Machine-learning estimates for real and hypothetical materials (not calculations).

We ran ML-r2SCAN with HSE06 band edges on a P interstitial (P(i)) in AlGa2P3 in Cc (remark: further charges may be stable) and found that its E(0/-) - E_VBM is 1.26 eV.
When La diffusion via vacancies in Al5La3O12 in Ia-3d (ion charge: 3, path: the easiest) is calculated with ML-HSE06 on a learned potential's paths, the migration barrier Em is 2.67 eV.
When an interstitial Mg atom (Mg(i)) in Be4S5Zn in I-4 (in the growth that favours it most) is calculated with ML-r2SCAN with HSE06 band edges (remark: further charges may be stable), the formation energy ΔEf with the Fermi level at the center of the bandgap is 3.16 eV.
We ran ML-DFT-r2SCAN on Zr2Ga4C5 in R-3m and found that its average linear thermal expansion coefficient at 300 K is 7.1 10⁻⁶/K.
When Th5Zn4Ge5N16 in P21 is calculated with ML-DFT-r2SCAN, the predicted bandgap energy is 2.50 eV.
We ran ML-r2SCAN+rVV10 on glassy S63Te24Ge9Si4 (remark: a learned potential made the glass) and found that its elastic modulus is 14.3 GPa.
When bilayer CrCu2S4 is calculated with ML-r2SCAN+rVV10 (remark: this method failed a lab check), the work of separation W_sep is 0.321 J/m2.
We ran ML-r2SCAN+U on BiCoO10Se2Sr2 in P-3m1 and found that its effective mass of electrons is 0.95 m₀.
When Pt3Ir on amorphous HfO2 is calculated with ML-DFT-r2SCAN (remark: a learned potential made the glass; this method failed a lab check), the effective gate work function φm,eff is 5.05 eV.
When NaNb3O8 in P2_1/c is calculated with ML-DFT-HSE06, the electronic dielectric constant is 4.48.
We ran ML-r2SCAN+rVV10 with HSE06 band edges on the CrB(021)/CdP2(010) interface, lattice match 3 (remark: this method failed a lab check) and found that its n-SBH is 1.20 eV.
When Cr3Ga on top of β-Ga2O3(100) is calculated with ML-DFT-r2SCAN, the γ_int is 2.23 J/m2.